Crystal  Symmetry  Case  Theory  Close anti-site pair energy [eV]
TcW₄  #131  paired W-on-Tc and Tc-on-W antisites, charge: 0  ML-DFT-r2SCAN  -0.03
SrPtIn  Pnma  In and Sr on each other's sites, charge: 0  ML-DFT-r2SCAN  1.65
Zn₄La  #139  paired Zn-on-La and La-on-Zn antisites, charge: 0  ML-DFT-r2SCAN  3.43
V₈BiY₇O₃₂  #82  paired Bi-on-Y and Y-on-Bi antisites, charge: 0  ML-DFT-r2SCAN  0.33